Estimates for ideal, clean interfaces

[estimated r2SCAN+rVV10] Fm-3m AcH2(111) on P4/mmm FePt(001): work of separation (WoS) = 2.22 J m-2
[estimated r2SCAN+rVV10] film of hexagonal Ti₃Se₄(10-10) on tetragonal CuInSe₂(110) (remark: this method failed a lab check: work of separation): work of separation (WoS) = 1 J m-2
[estimated r2SCAN+rVV10] film of trigonal SrZn₂As₂(10-11) on tetragonal Sr₂ZnN₂(110): work of separation (WoS) = 0.85 J m-2
[estimated r2SCAN+rVV10] film of full-Heusler Co₂FeGa(111) on cubic ZrO₂(111) (remark: this method failed a lab check: work of separation): work of separation (WoS) = 1.81 J m-2
[estimated r2SCAN+rVV10] Imma NiFe2O4(100) [spinel (110)] on Fd-3m MgAl2O4(110): work of separation (WoS) = 4.58 J m-2
[estimated r2SCAN+rVV10] P63/mmc Be(10-10) on R-3m PdCoO2(01-15): work of separation (WoS) = 4.25 J m-2
[estimated r2SCAN+rVV10] Ca(001) on C40-type NbSi₂(0001) (remark: this method has passed no lab check, and failed one on pairs that react): interfacial cleavage energy = 1.93 J m-2
[estimated r2SCAN+rVV10] P4/nmm ZrS(001) on P63/mmc Ti3AlC2(0001): work of separation (WoS) = 3.01 J m-2
[estimated r2SCAN+rVV10] film of cubic SiGe(110) on orthorhombic perovskite KNbO₃(010): work of separation (WoS) = 1.48 J m-2
[estimated r2SCAN+rVV10] film of hexagonal Zr(10-10) on cubic LaNi₂(100): work of separation (WoS) = 3.5 J m-2
[estimated r2SCAN+rVV10] P6/mmm YCo5(10-10) on I4/mmm TiAl3(112): work of separation (WoS) = 4.07 J m-2
[estimated r2SCAN+rVV10] film of B2 NdHg(100) on tetragonal BaWO₄(001) (remark: this method failed a lab check: work of separation): work of separation (WoS) = 1.21 J m-2